Learned estimates of DFT results for materials that may not exist (not calculations)

With ML-DFT (PBEsol), we obtain for TiPB2 in Pmc21 a magnetic moment of 0.000 μB per atom.
With ML-r2SCAN meta-GGA, we obtain for a neutral oxygen vacancy defect in IrGaTeO6 in P42nm a ΔM_tot per vacancy of 0.005 μB.
Calculations on Li(110) on VN(110) (rock salt structure) with ML-r²SCAN+rVV10 (remark: this method failed a lab check) yield a contact angle (CA) of 0 degrees.
Calculations on ScCsP2O7 in Cmcm with ML-r2SCAN meta-GGA yield a r2SCAN gap without SOC of 5.26 eV.
Calculations on Ba3InSb3 in Pnma with ML-r²SCAN+rVV10 yield an estimated direct band gap with SOC of 0.37 eV.
Calculations on Ca3SbP in Pmmn (evaluated at temperature T = 300 K) with ML-r²SCAN+rVV10 yield a median group speed of heat-conducting phonon modes of 2.21 km s⁻¹.
With ML-r²SCAN+rVV10 and r²SCAN, we obtain for SrP3Se6 in C2 a largest shear piezoelectric modulus d of 86 pC/N.
Calculations on PuRb2I6 in P-1 with ML-r²SCAN+rVV10 yield a VB1–VB2 splitting in the spin channel of the VBM of 0.039 eV.
Calculations on TaAuBr3 in Pnma with ML-r²SCAN + spin-orbit coupling yield a valence-band spin splitting of 0.00 meV.
With ML-r2SCAN meta-GGA, we obtain for Li2GeN2 in I4/mmm (evaluated at temperature T = 300 K) a median group speed of heat-conducting phonon modes of 4.40 km s⁻¹.
With ML-r2SCAN meta-GGA, we obtain for FeCu3Po3Se in P-43m a DOS at the Fermi level of 0.300 per eV per atom.
Calculations on SrCu3Br8 in C2/m with ML-r²SCAN+rVV10 shifted to the HSE06 gap yield a Δn at 589 nm of 0.79.
With ML-HSE06 hybrid DFT, we obtain for In10MgSe10S6 in Cm a birefringence magnitude of 0.039.
Calculations on TcNaRb2Ge2F18 in P-1 with ML-r²SCAN shifted to the HSE06 gap yield a long-wavelength index of refraction of 1.520.
With ML-r2SCAN meta-GGA, we obtain for UMg2 in P63/mmc a largest sphere-integrated spin magnetic moment of 2.58 μB.
With ML-r²SCAN+U, we obtain for V14Ti5O24 in P-3m1 a spontaneous magnetization of 0.002 T.